Machine-learning estimates, not calculations

| Crystal | Theory | Remark | Work of separation [J m⁻²] |
|---|---|---|---|
| Pmmn Ag3Sn(100) on F-43m SiC(111)B | ML-r2SCAN+rVV10 | this method failed a lab check: work of separation | 2.7 |
| LaGa<sub>2</sub> (10-12) [P6/mmm] on top of vanadium aluminum carbide (10-10) [P6<sub>3</sub>/mmc] | ML-r2SCAN+rVV10 | - | 1.65 |
| platinum (100) [Fm-3m] on top of Sr<sub>2</sub>PdO<sub>3</sub> (001) [Immm] | ML-r2SCAN+rVV10 | this method failed a lab check: work of separation | 1.24 |
| tungsten mononitride (0001) [P-6m2] on top of niobium phosphide (103) [I4<sub>1</sub>md] | ML-r2SCAN+rVV10 | - | 4.56 |
| Pm-3m ScPt3(110) on R-3m CuAlO2(01-12) | ML-r2SCAN+rVV10 | this method failed a lab check: work of separation | 1.58 |
| strontium (111) on a molybdenum disilicide-structured tungsten disilicide (101) substrate | ML-r2SCAN+rVV10 | this method has passed no lab check, and failed one on pairs that react | 2.23 |
| lanthanum (0001) [P6<sub>3</sub>/mmc] on top of FeAl<sub>6</sub> (001) [Cmcm] | ML-r2SCAN+rVV10 | - | 2.64 |
| Im-3m Fe(110) on P63/mmc MoTe2(0001) | ML-r2SCAN+rVV10 | this method failed a lab check: work of separation | 1.49 |
| BaNb<sub>7</sub>O<sub>9</sub> (001) [P4/mmm] on top of aluminum arsenide (110) [F-43m] | ML-r2SCAN+rVV10 | this method failed a lab check: work of separation | 0.75 |
| P213 CoSi(110) on Ibam Ti6Ge5(010) | ML-r2SCAN+rVV10 | - | 3.12 |
| gallium (010) on a B-terminated aluminium diboride-structured aluminum diboride (0001) substrate | ML-r2SCAN+rVV10 | this method has passed no lab check, and failed one on pairs that react | 2.05 |
| tantalum disilicide (10-11) [P6<sub>4</sub>22] on top of lanthanum (100) [Fm-3m] | ML-r2SCAN+rVV10 | - | 3 |